Estimates for ideal, clean interfaces

formula, method, remark, result
film of Bi2Ir2O7(110) (Fd-3m) on Ni3S2(01-12) (R32), estimated r2SCAN+rVV10, -, work of interfacial separation 2.4 J/m^2
Ba(110) on a B-terminated HfB2(0001) substrate, estimated r2SCAN+rVV10, "this method has passed no lab check, and failed one on pairs that react", work of separation (WoS) 3.1 J/m^2